Estimated by a model fitted to DFT

We ran surrogate r2SCAN on Hf_Cd with a neighbouring V_Cd in the -2 charge state in CdTe [F-43m] (zinc-blende) and found that its migration enthalpy is 1.39 eV.
When Co on interstitial sites in charge state 0 in SnO2 (rutile) is calculated with ML-HSE06, the migration enthalpy is 0.22 eV.
We ran ML-predicted HSE06 on Cu_int with charge +2 in Si2N2O [Cmc21] (orthorhombic) and found that its migration barrier is 0.43 eV.
When the Re_Sc-V_Sc pair, q = +1 in Sc2O3 (bixbyite) is calculated with ML-HSE06, the activation energy for migration is 3.39 eV.
We ran estimated r2SCAN on Bi migration by the interstitial mechanism in HfSiO4 [I41/amd] (zircon-type, charge +3) and found that its migration barrier is 1.29 eV.
We ran estimated HSE06 on Ge atom at an interstitial site in charge state +4 in CaF2 (fluorite-type) and found that its migration barrier is 2.64 eV.
We ran surrogate HSE06 on P substituting Se and migrating via a Se vacancy, q = -1 in ZnSe (zinc-blende) and found that its kinetic barrier to long-range diffusion is 2.36 eV.
We ran ML-predicted r2SCAN on the Bi_Si–V_Si complex in charge state -2 in 3C-SiC and found that its energy barrier for diffusion (excluding formation) is 3.71 eV.
We ran ML-predicted r2SCAN on interstitial Se diffusion in Ge [Fd-3m] (diamond-cubic, charge 0) and found that its kinetic barrier to long-range diffusion is 1.17 eV.
We ran ML-predicted r2SCAN on Si in interstitial configuration with charge +4 in zinc-blende GaAs and found that its migration barrier is 1.55 eV.
When the interstitial F atom in charge state -1 in SrTiO3 [I4/mcm] (tetragonal) is calculated with estimated HSE06, the migration energy is 0.98 eV.
When Lu_In–V_In pair carrying total charge -3 in In2O3 (bixbyite) is calculated with ML-HSE06, the migration barrier is 2.52 eV.
When interstitial Hf [+4] in litharge-type SnO is calculated with ML-HSE06, the migration barrier is 1.23 eV.
When Ta interstitial with charge +2 in Al2O3 [C2/m] (θ-phase) is calculated with estimated HSE06, the migration energy is 1.44 eV.
We ran ML-r2SCAN on La interstitial in charge state +3 in GeO2 (rutile) and found that its migration enthalpy is 2.02 eV.
We ran estimated r2SCAN on the +2 state of Ca_i in GaSb (zinc-blende) and found that its migration barrier is 1.27 eV.
When diffusing W interstitials in the +2 charge state in rhombohedral YOF is calculated with surrogate r2SCAN, the migration barrier is 1.95 eV.
We ran ML-predicted r2SCAN on the +2 state of vacancy-mediated Se_O (V_O partner) in Y3Al5O12 [Ia-3d] (garnet) and found that its energy barrier for diffusion (excluding formation) is 2.07 eV.
We ran ML-HSE06 on the +1 state of the interstitial Mn atom in monoclinic HfO2 and found that its hopping barrier for long-range diffusion is 3.09 eV.
When mobile interstitial W in charge state +6 in InP (zinc-blende) is calculated with ML-r2SCAN, the rate-limiting migration barrier is 2.72 eV.
When interstitial S diffusion in BeO [P63mc] (wurtzite, charge +2) is calculated with estimated HSE06, the hopping barrier for long-range diffusion is 1.97 eV.
When K(B) diffusing via V(B) [-5] in BN [F-43m] (zinc-blende) is calculated with ML-estimated HSE06, the migration barrier is 3.58 eV.
We ran ML-HSE06 on diffusing Ta interstitials in charge state +5 in ZrSiO4 (zircon-type) and found that its diffusion barrier is 1.16 eV.
We ran ML-predicted HSE06 on the +2 state of interstitial C atoms in Ga2O3 (β-phase) and found that its kinetic barrier to long-range diffusion is 1.38 eV.